Rough figures, taken from calculations and perturbed at random

At the approximate HSE06 level, the V_Zn–S_O complex in ZnO (remark: S_O–v_Zn can rearrange into a lower defect) shows a binding energy (positive if they attract) (S_O(0) + v_Zn(0) → S_O–v_Zn(0)) of 2.5 eV.

According to approximate HSE06, the Ti_Ga–N_O complex in beta-Ga₂O₃ [C2/m] (remark: N_O–Ti_Ga(+4) may not be converged) has a transition level above valence band (+4/+2) of 0.37 eV.

At the approximate HSE06 level, the V_O–Y_Al complex in alpha-Al₂O₃ shows a transition level above valence band (+2/+1) of 3.23 eV.

At the approximate HSE06 level, B on N's site next to Be on B's site in h-BN [P63/mmc] shows a binding energy (positive if they attract) (B_N(0) + Be_B(0) → B_N–Be_B(0)) of 2.09 eV.

According to approximate r2SCAN, vacancy-assisted diffusion of substitutional yttrium on hafnium sites in polar orthorhombic HfO₂ [Pca2₁] (5- charge state) (remark: The r2SCAN search in the smaller supercell gave a path whose top lies 0.7 eV above this path's highest saddle in that same cell; The guest and the vacancy have formal charges of one sign, so they may repel, and be kept together only by the definition) has a migration barrier (along [0 0 1]) of 2 eV.

According to approximate HSE06, the Zr_Al–S_N complex in AlN has a transition level above valence band (+1/0) of 4.19 eV.

According to approximate HSE06, the V_O–Sr_Hf complex in ordered Hf₀.₅Zr₀.₅O₂ [Pc] (an ordered alloy) (remark: the host may rearrange around Sr_Hf–v_O(+2)) has a binding energy (positive if they attract) (Sr_Hf(0) + v_O(+2) → Sr_Hf–v_O(+2)) of 1.13 eV.

According to approximate HSE06, Sn on Si's site next to interstitial Cu in alpha-quartz SiO2 [P3221] has a binding energy (positive if they attract) (between neutral defects) of 1.65 eV.

At the approximate HSE06 level, Be on Ga's site next to O on N's site in wurtzite GaN [P63mc] shows a binding energy (positive if they attract) (between neutral defects) of 3.31 eV.

According to approximate HSE06, the B_Ga–As_Ga complex in GaAs has a transition level above valence band (+2/+1) of 0.24 eV.

According to approximate HSE06, interstitial F in InGaZnO4 [P2/m] (an ordered alloy) (remark: F_i(+1) can rearrange into a lower defect; F_i can rearrange into a lower defect) has a transition level above valence band (+1/0) of 0.19 eV.

At the approximate HSE06 level, the V_C–B_C complex in cubic diamond (C) shows a binding energy (positive if they attract) (B_C(-1) + v_C(+2) → B_C–v_C(+1)) of 3.43 eV.